Estimated by a model fitted to DFT

compound & symmetry & system & theory & remark & result \\
\hline
alpha-quartz SiO2 & - & C_Si-Si_O pair & estimated HSE06 & shallow levels aren't counted & transition level below conduction band (+2/+1) 5.15 eV \\
4H-SiC & P63mc & Re on C's site next to vanadium (V, which isn't a vacancy) on Si's site & ML-predicted HSE06 & - & binding energy (positive if they attract) (Re_C(+3) + vanadium_Si(0) → Re_C–vanadium_Si(+3)) 1.15 eV \\
orthorhombic Si2N2O & - & O-on-N substitution next to one Sc atom in place of a host Si atom & ML-predicted HSE06 & shallow levels aren't counted & +1/0 level, VBM-referenced 0.22 eV \\
bixbyite In2O3 & - & 1NN complex of a single Se atom replacing O with a single In vacancy & ML-estimated HSE06 & shallow levels aren't counted & +1/-1 level below the conduction band minimum 0.3 eV \\
monoclinic HfO2 & - & 1NN complex of the Hf vacancy with a single Na interstitial & surrogate HSE06 & shallow levels aren't counted & +1/0 thermodynamic level below the CBM 4.17 eV \\
hexagonal GaN & - & missing N atom beside the N vacancy & ML-predicted HSE06 & shallow levels aren't counted & ε(+4/+2) referenced to the valence band edge 0.1 eV \\
β-Ga2O3 & - & one Co atom in an interstitial position and the Ca-on-Ga substitution on neighbouring sites & ML-HSE06 & - & binding energy (positive if they attract) (Ca_Ga(-1) + Co_i(+2) → Ca_Ga–Co_i(+1)) 0.99 eV \\
monoclinic ZrO2 & - & substitutional In on the Zr site and a single S atom replacing O on neighbouring sites & estimated HSE06 & - & binding energy associated with In_Zr(-1) + S_O(0) → In_Zr–S_O(-1) 0.59 eV \\
zinc-blende SiGe & F-43m & La substituting for Ge paired with a Sb atom occupying a Si site, an ordered alloy & estimated HSE06 & - & pair binding energy (La_Ge(-1) + Sb_Si(+1) → La_Ge–Sb_Si(0)) 0.56 eV \\
quartz-type GeO2 & - & complex of the N_O substitutional defect and the Cr_i defect at nearest-neighbour separation & ML-predicted HSE06 & - & binding energy evaluated at the conduction band's bottom 0.81 eV \\
alpha-Al2O3 & R-3c & Cd on Al's site next to Fe on Al's site & ML-estimated HSE06 & - & complex binding energy, Cd_Al(-1) + Fe_Al(+1) → Cd_Al–Fe_Al(0) 0.75 eV \\
diamond cubic Si & Fd-3m & Al_Si-Cl_i pair & estimated HSE06 & - & fixed-charge binding energy for Al_Si(-1) + Cl_i(+1) → Al_Si–Cl_i(0) 1 eV \\